| Crystal | Symmetry | Case | Method | Barrier height for migration [eV] |
|---|---|---|---|---|
| Ca3HgTi4O12 | P42mc | Ti migration by the vacancy mechanism, charge: 2, path: the easiest | ML-HSE06 on a learned potential's paths | 2.44 |
| SrTa3O4 | Ama2 | O migration by the vacancy mechanism, path: the easiest | ML-r2SCAN on a learned potential's paths | 2.09 |
| Zn2InAsN4 | I-42m | migration of the Zn vacancy, ion charge: 2, path: the easiest | ML-HSE06 on a learned potential's paths | 1.88 |
| Mg5Al10Ir3Rh2 | P2_1/c | Mg diffusing interstitially, path: the easiest | ML-HSE06 on a learned potential's paths | 0.52 |
| CaY2HfN4 | R3 | N migration by the vacancy mechanism, path: the easiest | ML-r2SCAN on a learned potential's paths | 2.26 |
| Bi2BaO4 | P4/ncc | O migration by the interstitial mechanism, charge: -2, path: the easiest | ML-r2SCAN on a learned potential's paths | 0.77 |
| Sr8PdN4 | R-3m | migration of the Pd vacancy, path: the easiest | ML-r2SCAN+rVV10 on a learned potential's paths | 1.34 |
| BaPa2O6 | P4/mmm | migration of the Ba vacancy, ion charge: 2, path: the easiest | ML-r2SCAN on a learned potential's paths | 3.18 |